Every entry in this file is a machine-learned estimate of what the listed functional would return, not a calculated or measured result. Some random noise has been added.

Estimated hybrid DFT (HSE06) predicts the association energy for neutral pair from neutral constituents (energy cost of separating the pair) for cadmium on a lattice site complexed with zinc on a lattice site in diamond cubic Si to be 1.56 eV.
In the estimated hybrid DFT (HSE06) description of Br(Si)–Sb(Ge) in zinc-blende Si0.5Ge0.5 (F-43m, #216, alloy with ordered site occupancy), the pairing energy (neutral pair from neutral constituents, energy released on pairing) is 1.2 eV.
Using estimated hybrid DFT (HSE06), we find that the total binding energy (energy released on assembling the neutral cluster from isolated neutral defects) for a dopant-vacancy complex of composition PZn2V in Ge (germanium) is 3.3 eV.
Applied to fluorine at an interstitial site paired with beryllium at a substitutional site in Si, estimated hybrid DFT (HSE06) gives the binding energy Eb for neutral defects (positive if bound) as about 1.7 eV.
At the estimated hybrid DFT (HSE06) level, the binding energy (positive if they attract) (between neutral defects) for a defect pair of substitutional manganese and substitutional chromium ($\mathrm{Mn_{Ge}}$–$\mathrm{Cr_{Ge}}$) in diamond-cubic Ge (Fd$\bar{3}$m) is about 2.1 eV.
For an extra Co atom between lattice sites trapped by a dopant-vacancy complex of composition Mg4V in diamond cubic Si (Fd-3m) (remark: all defects neutral), the interstitial trapping energy at the estimated hybrid DFT (HSE06) level of theory is 2.3 eV.
Density functional theory with estimated hybrid DFT (HSE06) puts the binding energy (positive if they attract) (between neutral defects) for the complex formed by hydrogen at an interstitial site and a substitutional cadmium dopant in Ge at 1.8 eV.
The short answer is that the estimated hybrid DFT (HSE06) incremental binding energy (separate cluster and interstitial minus the combined complex, all neutral) for the S_i defect attached to a vacancy decorated with three Be on adjacent substitutional sites in diamond cubic Si (Fd-3m, no. 227) is 6.5 eV.
When a dopant-vacancy complex of composition B2V in diamond cubic Si (Fd-3m, No. 227) after capturing an interstitial Sc atom (remark: all defects neutral) is treated with estimated hybrid DFT (HSE06), the interstitial trapping energy is 4.42 eV.
Turning to a substitutional barium impurity neighboring a substitutional sodium impurity (Ba_Ge–Na_Ge) in α-Ge, the estimated hybrid DFT (HSE06) E_bind (neutral defects, > 0 is attractive) amounts to 3.05 eV.
Result for O on Ge's site next to S on Si's site in zinc-blende SiGe (F-43m, an ordered alloy), estimated hybrid DFT (HSE06) level, pair binding energy (positive = bound) for neutral defects: 2.0 eV.
